Approximate values from a learned model for materials that may not exist (not simulated directly):

- VMoRh2 [P4/mmm, No. 123]: ML-DFT-r2SCAN magnon bandwidth 259 meV
- Ta5N6 [P63/mcm, No. 193]: ML-DFT-r2SCAN N(E_F) with SOC 0.371 per eV per atom
- Cs2KSn2Cl7 [I4/mmm]: ML-r²SCAN+rVV10 bandgap pressure coefficient α_P -126 meV/GPa
- YSc2Zr3C6 [C2/m, No. 12]: ML-DFT-r2SCAN electrical resistivity times electron MFP 15.6 ×10⁻¹⁶ Ω m²
- Na6Mg2Ga3Fe3Pd3O26 [Fm-3m, No. 225]: ML-r²SCAN+U L* 54.8
- RaAs2F12 [P-1], at 300 K: ML-r²SCAN+rVV10 median τ of heat-carrying phonons 3.98 ps
- Sc5Ta5Se6S9 [Cmcm]: ML-DFT-r2SCAN volume per atom 20.7 Å³ per atom
- Zr2WSn6 [C222]: ML-DFT-r2SCAN lowest plasmon energy ħω_pl 15.8 eV
- La2PdPt4P3 [I-43m, No. 217]: ML-DFT-r2SCAN position of the reflectivity dip 571 nm
- Sr2Lu2O5 [P2/c, No. 13]: ML-DFT-r2SCAN dimensionless Fröhlich hole–phonon coupling constant 4.8
- thoreaulite (SnTa2O6), temp. 300 K: ML-DFT-r2SCAN lattice thermal conductivity along the c axis 3.9 W/(m·K)
- CdSe [P6422, No. 181]: ML-r²SCAN+rVV10 phonon free energy F_ph(298 K) -55 meV/atom
- ordered Zr0.5Ti0.5ScCN [R3m, No. 160]: ML-DFT-r2SCAN small-sphere absorption in water over the 400–700 nm range 13.9 μm²/μm³
- Zr11Rh [Immm, No. 71]: ML-DFT-r2SCAN Debye temp. 270 K
- Ac5Ge2HgN [P4/mmm]: ML-r²SCAN+rVV10 Re ε_r at 633 nm wavelength 5.3
- Sc4SnGe2Au [Imm2, No. 44]: ML-DFT-r2SCAN figure of merit ρλ along the optimal transport axis 18.1 ×10⁻¹⁶ Ω m²
- ordered Rb1.5K0.5BeF4 [P-3m1, No. 164]: ML-DFT-r2SCAN hole eff. mass (ab plane) 21.8 m₀
- Zr7NbCoPd8Pb8 [R3m, No. 160]: ML-DFT-r2SCAN small-sphere absorption in water over the 400–700 nm range 10.3 μm²/μm³
- La3Pt2RhSn3 [Pmmm, No. 47]: ML-DFT-r2SCAN imaginary part of the interband dielectric function at 1.25 eV 23.3
- Mn3Cr(PO4)6 [R3, No. 146]: ML-DFT-r2SCAN energy of the next same-spin conduction band above the lowest conduction band 0.02 eV
- PuGa2Rh2Au4 [R32]: ML-DFT-r2SCAN reflectance at a wavelength of 450 nm 51.7 %
- Sc4Pb2CN2 [P-3m1, No. 164]: ML-DFT-r2SCAN volume per atom 16.7 Å³ per atom
- Cs2Y2BeCdSe6 [Cmcm, No. 63]: ML-r²SCAN+rVV10 shifted to the HSE06 gap theoretical maximum power conversion efficiency of a 0.5 μm thick solar cell from direct absorption 3.2 %
- Cs2SnAs2 [Ibam, No. 72]: ML-r²SCAN + spin-orbit coupling r2SCAN band gap with spin-orbit coupling 1.40 eV